According to ML-r2SCAN with HSE06 band edges, TiIr deposited on β-Ga$_2$O$_3$($\bar{2}$01) (remark: this method failed a lab check) has an electron barrier of -0.13 eV. According to an ML model of a dielectric-dependent hybrid + SOC, the interface of β-Ga$_2$O$_3$ with β-AlIn$_{0.25}$Ga$_{0.75}$O$_3$ on a (001) β-Al$_{0.5}$Ga$_{1.5}$O$_3$ substrate (remark: this method failed a lab check) has a hole barrier from the first layer into the second of 0.11 eV. According to ML-DFT (r2SCAN), Cu$_3$Mn$_3$Ru$_2$Y$_6$ [P$\bar{6}$, hexagonal] has a plasma frequency of 1.75 eV. At the ML-r2SCAN+rVV10 level, CsRbAgP [P21/m] shows a hole mass of 2.67 m_e. At the ML-HSE06 + SOC level, In0.125Al0.8125Ga0.0625As0.0625P0.9375/GaAs0.0625Sb0.9375 on GaAs(001) (remark: this method failed a lab check) shows an electron barrier from the first layer into the second of 0.31 eV. According to ML-r2SCAN+rVV10 with HSE06 band edges, P-3m1 SrMg2Bi2(10-11) on Fd-3m Si(100), fit 3 has a valence offset (film less substrate) of 0.44 eV. According to ML-r2SCAN with HSE06 band edges, a tungsten self-interstitial ($\mathrm{W_{i}}$) in NaO$_8$W$_2$Y [I$\bar{4}$, tetragonal] (remark: further charges may be stable) has a transition level above valence band (0/-1) of 4.65 eV. At the ML-r2SCAN with HSE06 band edges level, SnP3 on SiGe(110) (remark: this method failed a lab check) shows an electron barrier of 0.50 eV. At the ML-r2SCAN with HSE06 band edges level, N on O's site in BaGeTeO6 [P-6c2] (remark: further charges may be stable) shows a transition level above valence band (+1/0) of 1.34 eV. At the ML-DFT (r2SCAN) level, B$_{15}$K$_7$Lu$_2$O$_{30}$Sr [R32, rhombohedral] shows a mean electron effective mass of 0.62 electron masses. According to ML-DFT (r2SCAN), KPrCd2S4 [P-3m1] has a hole mass of 1.27 m_e. At the ML-r2SCAN with HSE06's shift level, amorphous Ni56Bi24B20 oxide (remark: a learned potential made the glass; this method failed a lab check) shows a predicted Tauc gap of 3.62 eV. At the ML-r2SCAN+rVV10 with HSE06 band edges level, a film of columbite CaNb$_2$O$_6$(010) on Ruddlesden-Popper Ba$_2$ZrS$_4$(001), coincidence cell 2 shows a valence offset (film less substrate) of -2.22 eV. According to ML-r2SCAN+U, Cu$_2$MnO$_8$V$_2$ [P1, triclinic] has a hole mass of 7.5 m_e. At the ML-r2SCAN+rVV10 level, GaNH$_3$F$_3$ (2L) (remark: this method failed a lab check) shows a work of separation of 0.538 J/m². At the ML-DFT (r2SCAN) level, F$_6$NaTcTl [P$\bar{3}$1c, trigonal] shows a hole mass of 13.5 m_e. According to ML-r2SCAN with HSE06 band edges, an oxygen vacancy (VO) in B$_2$Ga$_2$O$_7$Sr [Cmcm, orthorhombic] (at the allowed chemical potentials that minimize its formation energy) (remark: further charges may be stable) has a formation energy with Fermi level in mid gap of 1.29 eV. According to ML-DFT (r2SCAN), O$_7$Sb$_2$Si$_2$ [P$\bar{1}$, triclinic] has a static dielectric constant of 9.2. According to ML-DFT (r2SCAN), a B$_6$GaSc$_2$(0001) slab [P6/mmm, hexagonal] has a work function of 4.64 eV. According to ML-DFT (r2SCAN), B$_3$Y$_2$ [Cmcm, orthorhombic] has a predicted band gap of 0.00 eV. At the ML-DFT (r2SCAN) level, a film of AlW on a-SiO$_2$ (remark: a learned potential made the glass) shows a unrelaxed work of separation of 0.78 J/m². At the ML-DFT (r2SCAN) level, Mn$_2$S$_8$Zr$_3$ [C2/m, monoclinic] shows a hole mass of 1.64 m_e. According to ML-hybrid DFT (HSE06), Sb vacancy in K3Sb [P63/mmc] (remark: further charges may be stable) has a transition level above valence band (+1/0) of 0.99 eV. According to ML-r2SCAN, quasi-harmonic to first order, O$_7$Sc$_2$Sn$_2$ [C2/c, monoclinic] has a mean linear thermal expansion at 300 K by r2SCAN of 2.6 10⁻⁶/K.